| Compound | Space group | Method | Remark | Result |
|---|---|---|---|---|
| HfZrTlF11 | Ibam | ML-r2SCAN+U shifted to the HSE06 gap | - | theoretical maximum power conversion efficiency of a 0.5 μm thick solar cell from direct absorption 0.0 % |
| Pt(001) on Mo2N(001) (anti-anatase structure) | - | ML-r2SCAN+rVV10 | this method failed a lab check | contact angle 44 deg |
| FrKAg2Po2 | P-3m1 | ML-r2SCAN+rVV10 | - | estimated minimum direct band gap 0.19 eV |
| ScRb2KCl6 | R-3 | ML-r²SCAN | - | Eg (r2SCAN, no SOC) 4.73 eV |
| PdSr2As | Amm2 | ML-r2SCAN+rVV10 | - | reflectance at a wavelength of 650 nm 38.6 % |
| CoLi2Ge | F-43m | ML-r²SCAN | - | L* value 79.9 |
| Cu2K3P2Cl5 | I4/mmm | ML-r2SCAN+U+rVV10 shifted to the HSE06 gap | - | optical birefringence at 589 nm 0.42 |
| AuNb3C | Cmcm | ML-r²SCAN | - | smallest intraband plasma frequency 2.40 eV |
| Cmc21 BaZnF4(010) on P63mc BeO(11-20) | - | ML-r2SCAN+rVV10 | - | interface dipole Δ -1.09 eV |
| Ir2Ge3 | I4/mmm | ML-GGA-PBEsol | - | D_calc 12.3 g cm⁻³ |
| MgIn4Se7 | Pmn21 | ML-r2SCAN+rVV10 | - | estimated minimum direct band gap 1.54 eV |
| Cd2Na4SiGeTe8 | I-42m | ML-r2SCAN+rVV10 | - | estimated minimum direct band gap 0.77 eV |